Machine-learning estimates, not calculations

Pt₃Sn(111)/NbN(001) (rock salt type) interface by estimated r²SCAN+rVV10 (remark: this method has passed no lab check, and failed one on pairs that react) → work of separation 2.4 J/m^2